Properties predicted by machine learning.

[ML-r2SCAN meta-GGA] AgCrSnS3 [Cmcm], neutral S monovacancy, S-rich growth conditions: ΔE_f = 2.0 eV
[ML-r2SCAN meta-GGA] YCuSnSeS2 [Cmcm], neutral Sn monovacancy, Sn-rich growth conditions: ΔE_f = 1.3 eV
[ML-r2SCAN meta-GGA] AgInSnSe4 [I-4], neutral Se monovacancy, Se-rich growth conditions: ΔE_f = 1.7 eV
[ML-r2SCAN meta-GGA] Cu2MgGeSe4 [I-42m], neutral Se monovacancy, Se-rich growth conditions: ΔE_f = 2.3 eV
[ML-r2SCAN meta-GGA] La2Y2Ge2O [I4/mmm], neutral O monovacancy, O-rich growth conditions: ΔE_f = 6.5 eV
[ML-r2SCAN meta-GGA] ErGe6N9 [Cmcm], neutral Ge monovacancy, Ge-rich growth conditions: ΔE_f = 5.2 eV
[ML-r2SCAN meta-GGA] SrSiO3 [P-1], neutral O vacancy, O-rich: ΔE_f = 5.9 eV
[ML-r2SCAN meta-GGA] ScYMn [Pnma], neutral Y monovacancy, Y-rich growth conditions: ΔE_f = 2.2 eV
[ML-r2SCAN+D4] Cr2SnSe5 [Cmc21], neutral Se monovacancy, Se-rich growth conditions: ΔE_f = 1.7 eV
[ML-r2SCAN+rVV10] ordered Al0.75Ga0.25Sb [P-43m], neutral Al monovacancy, Al-rich growth conditions: ΔE_f = 2.9 eV
[ML-r2SCAN meta-GGA] Rh2ZnIn [Fm-3m], neutral Rh vacancy, Rh-rich: ΔE_f = 1.1 eV
[ML-r2SCAN meta-GGA] Hf6Mg4Be2Si3 [Immm], neutral Hf monovacancy, Hf-rich growth conditions: ΔE_f = 2.7 eV
[ML-r2SCAN meta-GGA] CaRh6Ge3Sb [P-6m2], neutral Ge monovacancy, Ge-rich growth conditions: ΔE_f = 3.2 eV
[ML-r2SCAN meta-GGA] Sr3Co3PdPt6 [P-43m], neutral Pt monovacancy, Pt-rich growth conditions: ΔE_f = 1.2 eV
[ML-r2SCAN meta-GGA] Mn6Sn5B2 [P-62m], neutral Mn vacancy, Mn-rich: ΔE_f = 0.8 eV
[ML-r2SCAN meta-GGA] In5B4Te6Pd15Ru10 [I4/mmm], neutral Pd monovacancy, Pd-rich growth conditions: ΔE_f = 0.7 eV
[ML-r2SCAN meta-GGA] Sc5Ta3 [P63/mcm], neutral Ta vacancy, Ta-rich: ΔE_f = 1.9 eV
[ML-r2SCAN meta-GGA] Cd4MnFe4Al6S20 [C2], neutral Cd monovacancy, Cd-rich growth conditions: ΔE_f = 2.8 eV
[ML-r2SCAN+D4] Cu16GaB15S32 [P-4], neutral S vacancy, S-rich: ΔE_f = 2.9 eV
[ML-r2SCAN+rVV10] Sr2MnIn7 [P-4m2], neutral In monovacancy, In-rich growth conditions: ΔE_f = 0.7 eV
[ML-r2SCAN meta-GGA] LuTi3Al3B12 [Cmcm], neutral Al monovacancy, Al-rich growth conditions: ΔE_f = 0.8 eV
[ML-r2SCAN meta-GGA] Sc2BiS [P3m1], neutral Sc vacancy, Sc-rich: ΔE_f = 1.3 eV
[ML-r2SCAN+U] Ca2SnWS6 [P21/c], neutral S monovacancy, S-rich growth conditions: ΔE_f = 1.7 eV
[ML-r2SCAN meta-GGA] Bi12SiO20 [I23], neutral Bi vacancy, Bi-rich: ΔE_f = 5.5 eV